Estimated by a model fitted to DFT

{"compound": "Pmc21 AlGaN2(100) [wurtzite (11-20)] on P-1 HfZrO4(001) [baddeleyite (001)]", "method": "estimated r2SCAN+rVV10", "work of separation [J m⁻²]": 3.55}
{"compound": "hexagonal LaCu2 (10-11)/tetragonal Mo2N (100)", "method": "estimated r2SCAN+rVV10", "work of separation [J m⁻²]": 2.58}
{"compound": "I4/mmm SnF4(001) on P63/mmc YSF(0001)", "method": "estimated r2SCAN+rVV10", "work of separation [J m⁻²]": 0.36}
{"compound": "rhombohedral La4Ti3O12 (0001)/tetragonal NiF2 (101)", "method": "estimated r2SCAN+rVV10", "work of separation [J m⁻²]": 1.03}
{"compound": "cubic LaRu2 (100)/cubic La (111)", "method": "estimated r2SCAN+rVV10", "work of separation [J m⁻²]": 3.02}
{"compound": "Fm-3m Rb2S(111) on P-3m1 La2O2Se(0001)", "method": "estimated r2SCAN+rVV10", "work of separation [J m⁻²]": 0.24}
{"compound": "cubic Co2FeAl (110)/tetragonal TaRu (111)", "method": "estimated r2SCAN+rVV10", "work of separation [J m⁻²]": 4.41}
{"compound": "Fd-3m TiW(111) [bcc (111)] on Fd-3m ZrW2(100)", "method": "estimated r2SCAN+rVV10", "work of separation [J m⁻²]": 5.2}
{"compound": "cubic Ta (100)/cubic BaSnO3 (100)", "method": "estimated r2SCAN+rVV10", "remark": "this method failed a lab check: work of separation", "work of separation [J m⁻²]": 3.25}
{"compound": "Pm-3m SrHg(111) on P4132 Mo3Al2C(100)", "method": "estimated r2SCAN+rVV10", "work of separation [J m⁻²]": 2.23}
{"compound": "tetragonal Hf2Ge (101)/orthorhombic BaPd (111)", "method": "estimated r2SCAN+rVV10", "work of separation [J m⁻²]": 1.83}
{"compound": "hexagonal Sc5Si3 (0001)/trigonal ZrSe2 (0001)", "method": "estimated r2SCAN+rVV10", "remark": "this method failed a lab check: work of separation", "work of separation [J m⁻²]": 1.8}